Surrogate-model predictions

compound & functional & work of separation [J m⁻²] \\
\hline
P21/m Ir4Si5(10-1) on C2/m NbTe2(20-1) & ML-r2SCAN+rVV10 & 1.08 \\
ZrB12 (110) grown on AuZn (110) & ML-r2SCAN+rVV10 & 2.71 \\
F-43m VFeSb(110) on I4/m Ba2CaWO6(112) & ML-r2SCAN+rVV10 & 1.94 \\
Pm-3m LaCd(110) on Fm-3m Pt(100) & ML-r2SCAN+rVV10 & 4.49 \\